Surrogate-model predictions for materials that may not exist.

| Crystal | Space group | Method | Enthalpy of formation [eV atom⁻¹] |
|---|---|---|---|
| LaOsH4 | Cmcm | ML-r2SCAN+rVV10 | -0.49 |
| In3I2Te | P-3m1 | ML-r2SCAN+rVV10 | -0.41 |
| SmTi2VZn5Rh5 | P-3c1 | ML-DFT-r2SCAN | -0.58 |
| Cu4Se3Br | Pmn21 | ML-DFT-r2SCAN | -0.24 |
| LaYSc2S4 | P2/m | ML-DFT-r2SCAN | -2.20 |
| RbH2PO3S | Cm | ML-DFT-r2SCAN | -1.63 |
| La2GaCuAu | C2/c | ML-DFT-r2SCAN | -0.59 |
| Co2Si4Mo2O13 | R-3 | ML-r2SCAN+U+rVV10 | -2.44 |
| IrAlMg2 | I4/m | ML-DFT-r2SCAN | -0.52 |
| Ir2FeIn | P4/mmm | ML-DFT-r2SCAN | -0.16 |
| CuAlTeSe | Pmn21 | ML-r2SCANh | -0.64 |
| Cu8Ga | Cmcm | ML-DFT-r2SCAN | -0.04 |
| Ti2VIr3 | Pmmm | ML-DFT-r2SCAN | -0.81 |
| MnPdGaSn | F-43m | ML-DFT-r2SCAN | -0.23 |
| Bi11SbF36 | C2 | ML-DFT-r2SCAN | -2.58 |
| Ba2TiSeS3 | Immm | ML-r2SCAN+rVV10 | -2.09 |
| Sc3Ag3Sb4 | I-43d | ML-DFT-r2SCAN | -0.46 |
| C12H22ClNO4 | P21 | ML-r2SCAN+rVV10 | -0.34 |
| AlNiGe | Pnma | ML-DFT-r2SCAN | -0.32 |
| Sr3HfSe5 | C2/c | ML-DFT-r2SCAN | -2.07 |
| NdHO (neodymium oxyhydride) | P4/nmm | ML-DFT-r2SCAN | -2.33 |
| Hf2Ta5In6Pd2 | C2/m | ML-DFT-r2SCAN | -0.21 |
| RaNiP2O7 | P21/c | ML-DFT-r2SCAN | -2.53 |
| NaLiMg3TiO6 | C2/m | ML-DFT-HSE06 | -2.71 |